Machine-learning estimates, not calculations

Formula  Space group  System  Theory  Result
cubic BAs  F-43m  Y on B's site next to interstitial O  ML-estimated HSE06  equilibrium binding energy at mid-gap 0.46 eV
Si2N2O  Cmc21  complex of an extra Cl atom between lattice sites and the Ga-on-N substitution at nearest-neighbour separation  estimated HSE06  pair binding energy at total charge 0 1.91 eV
wurtzite GaN  -  empty Ga lattice site and a single As atom replacing Ga side by side  ML-predicted HSE06  fixed-charge binding energy (q = 0) 2.48 eV
β-Ga2O3  -  N_O substitutional defect with the Al_Ga substitutional defect as its nearest neighbour  surrogate HSE06  binding energy (positive if they attract) (Al_Ga(0) + N_O(+4) → Al_Ga–N_O(+4)) -0.55 eV